PtTe2 monolayer contacted by Cd (10-10)
functional: ML-r2SCAN+rVV10
W_ad (unrelaxed): 0.5 J/m^2

monolayer PtTe2 on Au(110)
functional: ML-r2SCAN+rVV10
W_ad (unrelaxed): 1.1 J/m^2

monolayer MoSe2 on Mo(111)
functional: ML-r2SCAN+rVV10
W_ad (unrelaxed): 1.7 J/m^2

BiOBr monolayer contacted by HfN (100)
functional: ML-r2SCAN+rVV10
W_ad (unrelaxed): 1.0 J/m^2

Sb2Te3 monolayer contacted by Os (0001)
functional: ML-r2SCAN+rVV10
W_ad (unrelaxed): 2.0 J/m^2

phosphorene monolayer contacted by CoSi2 (111)
functional: ML-r2SCAN+rVV10
W_ad (unrelaxed): 1.3 J/m^2

BiOI monolayer contacted by NiSi2 (110)
functional: ML-r2SCAN+rVV10
W_ad (unrelaxed): 0.3 J/m^2

monolayer α-In2Se3 (octahedral In down) on Pd(100)
functional: ML-r2SCAN+rVV10
W_ad (unrelaxed): 2.1 J/m^2

monolayer GeS on In(001)
functional: ML-r2SCAN+rVV10
W_ad (unrelaxed): 0.5 J/m^2

monolayer MoS2 on W(111)
functional: ML-r2SCAN+rVV10
W_ad (unrelaxed): 2.2 J/m^2

monolayer PtS2 on VN(100)
functional: ML-r2SCAN+rVV10
W_ad (unrelaxed): 0.9 J/m^2

Bi2Te3 monolayer contacted by TaC (100)
functional: ML-r2SCAN+rVV10
W_ad (unrelaxed): 0.7 J/m^2